Rough figures, taken from calculations and perturbed at random

With approximate HSE06, we obtain for a nearest-neighbor pair of Al on the Hf site and Al at a Hf site in HfZrO4 (Pc) (an ordered alloy) (remark: the host may rearrange around Al_Hf–Al_Hf(0)) a binding energy (positive if they attract) (Al_Hf(0) + Al_Hf(0) → Al_Hf–Al_Hf(0)) of 1.36 eV.

Calculations on the Y_Hf substitutional defect adjacent to the Ti_Hf substitutional defect in polar orthorhombic HfO2 (Pca21) with approximate HSE06 yield a binding energy of the pair in charge state -2 of 0.09 eV.

With approximate HSE06, we obtain for Cd replacing a Ga atom paired with interstitial H in wurtzite GaN an equilibrium binding energy at the valence band's top of 0.46 eV.

Calculations on P on the Ge sublattice directly beside substitutional Al on the Ge site in α-Ge with approximate HSE06 yield a fixed-charge binding energy (q = 0) of 0.3 eV.

With approximate HSE06, we obtain for a complex of Ge in place of one Ga atom and Mg replacing a Ga atom in beta-Ga2O3 (C2/m) a charge-conserving binding energy for Ge_Ga(+1) + Mg_Ga(0) → Ge_Ga–Mg_Ga(+1) of 0.06 eV.